Estimated by a model fitted to DFT

hexagonal NiAs(10-10) deposited on cubic Bi4Si3O12(110); ML-estimated r²SCAN+rVV10 (remark: this method failed a lab check: work of separation); work of separation: 0.62 J/m²
A15 Nb3Au(100) deposited on cubic YZn(110); ML-estimated r²SCAN+rVV10; work of separation: 3.27 J/m²
C15 LuIr2(110) deposited on triclinic HfZrO4(001) [baddeleyite (001)]; ML-estimated r²SCAN+rVV10 (remark: this method failed a lab check: work of separation); work of separation: 2.05 J/m²
trigonal TiSe2(0001) deposited on rock-salt TbTe(100); ML-estimated r²SCAN+rVV10; work of separation: 0.91 J/m²
fcc Au(100) deposited on α-CdP2(100); ML-estimated r²SCAN+rVV10 (remark: this method failed a lab check: work of separation); work of separation: 1.44 J/m²
rhombohedral Bi2Se3(0001) deposited on cubic CsBr(110); ML-estimated r²SCAN+rVV10; work of separation: 0.23 J/m²
cubic YMg(100) deposited on tetragonal SrNb4O6(001); ML-estimated r²SCAN+rVV10; work of separation: 2.14 J/m²
P6/mmm TaB2(0001) on P63mc ZnO(0001)A; ML-estimated r²SCAN+rVV10 (remark: this method failed a lab check: work of separation); work of separation: 4.2 J/m²
L12 NbIr3(111) deposited on α-Po(100); ML-estimated r²SCAN+rVV10; work of separation: 2.2 J/m²
I41/amd Sn(101) on P4/nmm Ba2OTe(001); ML-estimated r²SCAN+rVV10 (remark: this method failed a lab check: work of separation); work of separation: 0.49 J/m²
C2/m In2Ge2O7(110) on I4/mcm CsN3(112); ML-estimated r²SCAN+rVV10; work of separation: 0.65 J/m²
rhombohedral Al2O3(01-12) deposited on tetragonal AgTaF6(001); ML-estimated r²SCAN+rVV10; work of separation: 1.31 J/m²
Fm-3m ScSb(100) on Im-3m Cr(100); ML-estimated r²SCAN+rVV10; work of separation: 2.53 J/m²
cubic Ir(110) deposited on delafossite CuCrO2(1-102); ML-estimated r²SCAN+rVV10 (remark: this method failed a lab check: work of separation); work of separation: 2.23 J/m²
tetragonal CrO2(110) deposited on zircon-type GdVO4(100); ML-estimated r²SCAN+rVV10 (remark: this method failed a lab check: work of separation); work of separation: 1.48 J/m²
Pm-3m ScPt3(100) on Pm-3m BaSnO3(100); ML-estimated r²SCAN+rVV10 (remark: this method failed a lab check: work of separation); work of separation: 2.9 J/m²
Pnma GeS(100) on Fm-3m Cs2PbCl6(111); ML-estimated r²SCAN+rVV10; work of separation: 0.29 J/m²
body-centered tetragonal In(101) deposited on hexagonal FeSn(0001); ML-estimated r²SCAN+rVV10; work of separation: 2.22 J/m²
tetragonal Ca4Sb2O(001) deposited on delafossite CuCrO2(1-102); ML-estimated r²SCAN+rVV10; work of separation: 0.94 J/m²
cubic MgPd(110) deposited on cubic CdF2(110); ML-estimated r²SCAN+rVV10 (remark: this method failed a lab check: work of separation); work of separation: 1.82 J/m²
fcc Th(100) deposited on trigonal SiO2(10-11); ML-estimated r²SCAN+rVV10 (remark: this method failed a lab check: work of separation); work of separation: 2.76 J/m²
rhombohedral CuRhO2(01-12) deposited on cubic ZnAl2O4(110); ML-estimated r²SCAN+rVV10; work of separation: 1.44 J/m²
tetragonal Zr3GeO8(001) deposited on monoclinic ScNbO4(110); ML-estimated r²SCAN+rVV10; work of separation: 1.36 J/m²
Cmcm ScGe(010) on P-62m CaP(10-10); ML-estimated r²SCAN+rVV10 (remark: this method failed a lab check: work of separation); work of separation: 1.34 J/m²